formula & space group & functional & remark & result \\
\hline
Pd$_3$B/ZnTe(001) & - & ML-r2SCAN & - & interface energy 0.63 J/m² \\
trigonal HfZrZn$_2$W$_2$O$_{12}$ & P-31c & ML-r²SCAN+U & without LO-TO splitting & highest zone-center phonon 856 cm⁻¹ \\
Te-Sb-Si-As glass (16 at.% Sb, 6 at.% Si and 5 at.% As, balance Te) & - & ML-HSE06 & a learned potential made the glass & estimated gap without tail states 1.23 eV \\
a-Si$_{0.8}$N$_{0.2}$O$_{2.1}$/GaN interface & - & ML-r²SCAN with hybrid band edges & a learned potential made the glass; this method failed a lab check & electron barrier 3.61 eV \\
cubic Zr$_{32}$Ta$_3$VSn$_2$Ge$_6$ & Pm-3 & ML-r2SCAN & - & formation energy -0.31 eV per atom \\
B$_3$N$_7$ glass (3.463 g/cc) & - & ML-r²SCAN+rVV10 & a learned potential made the glass & formation energy -0.24 eV/atom \\
cubic Y$_3$Al$_5$O$_{12}$ (110) & Ia-3d & ML-r2SCAN & - & surface energy 2.25 J/m² \\
Pr3WO6(BO3) & P63 & ML-r2SCAN & - & electronic permittivity 4.11 \\